Estimates for ideal, clean interfaces

Ca$_3$WO$_6$(10$\bar{1}$) with an InS(100) overlayer by estimated r²SCAN+rVV10 => work of separation 0.61 J m⁻²
Ni$_2$Ge(001) with a RuO$_2$(110) overlayer by estimated r²SCAN+rVV10 => work of separation 2.4 J m⁻²
Na$_2$Se(110) with a TiAl$_3$(001) overlayer by estimated r²SCAN+rVV10 (remark: this method failed a lab check: work of separation) => work of separation 0.84 J m⁻²
Ba(110)/MgWO$_4$($\bar{1}$11) interface by estimated r²SCAN+rVV10 (remark: this method failed a lab check: a work of adhesion's change between two substrates) => work of separation 1.33 J m⁻²
CeO$_2$(111) with a VH$_2$(111) overlayer by estimated r²SCAN+rVV10 (remark: this method failed a lab check: work of separation) => work of separation 1.13 J m⁻²
Cs2PtCl6 (111) with a Li2CeN2 (0001) overlayer by estimated r²SCAN+rVV10 => work of separation 0.74 J m⁻²
V$_3$S(110) with a NdTe(100) overlayer by estimated r²SCAN+rVV10 => work of separation 1.74 J m⁻²
KLaO$_2$(10$\bar{1}$4) with a trigonal SiO$_2$(10$\bar{1}$1) overlayer by estimated r²SCAN+rVV10 => work of separation 2.01 J m⁻²
CdSnP$_2$(101) with a Sn(110) overlayer by estimated r²SCAN+rVV10 (remark: this method failed a lab check: work of separation) => work of separation 0.97 J m⁻²
RbLuO$_2$(10$\bar{1}$4) with a TiSi$_2$(001) [Fddd] overlayer by estimated r²SCAN+rVV10 (remark: this method failed a lab check: work of separation) => work of separation 0.81 J m⁻²
Rb$_2$O(111) with a VB$_2$(10$\bar{1}$1) overlayer by estimated r²SCAN+rVV10 (remark: this method failed a lab check: work of separation) => work of separation 0.63 J m⁻²
trigonal SiO$_2$(01$\bar{1}$1) with a Rb$_2$O(110) overlayer by estimated r²SCAN+rVV10 => work of separation 1.79 J m⁻²
CuBr(110) with a Cu$_2$SnS$_3$(010) overlayer by estimated r²SCAN+rVV10 => work of separation 0.84 J m⁻²
P4/mcc TaTe4(100) on Pnma BiF3(010) by estimated r²SCAN+rVV10 (remark: this method failed a lab check: work of separation) => work of separation 0.26 J m⁻²
LaMg(110) with a TiAl$_3$(001) overlayer by estimated r²SCAN+rVV10 => work of separation 2.45 J m⁻²
R-3m RbTbS2(10-14) on F-43m BeSe(110) by estimated r²SCAN+rVV10 => work of separation 0.38 J m⁻²
triclinic HfZrO$_4$(110) [baddeleyite (110)] with a ScB$_2$(10$\bar{1}$1) overlayer by estimated r²SCAN+rVV10 (remark: this method failed a lab check: work of separation) => work of separation 1.57 J m⁻²
P4/mbm Nb3B2(100) on Fm-3m Pb(100) by estimated r²SCAN+rVV10 => work of separation 2.12 J m⁻²
I4/mmm WSi2(110) on I4/mmm TiAl3(001) by estimated r²SCAN+rVV10 => work of separation 4.06 J m⁻²
Ba$_2$ZnBi$_2$(010) with a Tm(10$\bar{1}$0) overlayer by estimated r²SCAN+rVV10 (remark: this method failed a lab check: work of separation) => work of separation 1.19 J m⁻²
ZrTe$_2$(0001) with a Hf$_2$S(0001) overlayer by estimated r²SCAN+rVV10 => work of separation 1.89 J m⁻²
Fe$_2$O$_3$(01$\bar{1}$2) with a SrMg$_2$Bi$_2$(0001) overlayer by estimated r²SCAN+rVV10 => work of separation 1.17 J m⁻²
Ti$_4$O$_5$(101) with a SiTe$_2$(10$\bar{1}$0) overlayer by estimated r²SCAN+rVV10 => work of separation 2.28 J m⁻²
ZnO(0001)A with a hexagonal C(0001) overlayer by estimated r²SCAN+rVV10 (remark: this method failed a lab check: work of separation) => work of separation 0.43 J m⁻²
Fd-3m LiZn(100) on Imma Zn2SnO4(001) [spinel (100)] by estimated r²SCAN+rVV10 (remark: this method failed a lab check: work of separation) => work of separation 2.01 J m⁻²
TbTe(100) with a RuAl(110) overlayer by estimated r²SCAN+rVV10 => work of separation 2.1 J m⁻²
rhombohedral Al$_2$O$_3$(11$\bar{2}$3) with a Sr$_4$P$_2$O(001) overlayer by estimated r²SCAN+rVV10 => work of separation 2.04 J m⁻²
LiTl(110) with a body-centered cubic W(110) overlayer by estimated r²SCAN+rVV10 => work of separation 2.49 J m⁻²
Ba$_5$Ta$_4$O$_{15}$(0001) with a RbTmO$_2$(0001) overlayer by estimated r²SCAN+rVV10 => work of separation 0.66 J m⁻²
Pm-3m PrHg(111) on P212121 Ag2SiO3(001) by estimated r²SCAN+rVV10 (remark: this method failed a lab check: work of separation) => work of separation 2.84 J m⁻²
Sr$_4$As$_2$O(101) with a KBr(100) overlayer by estimated r²SCAN+rVV10 => work of separation 0.45 J m⁻²
YB$_6$(111) with a Cr$_2$AlC(0001) overlayer by estimated r²SCAN+rVV10 => work of separation 4.5 J m⁻²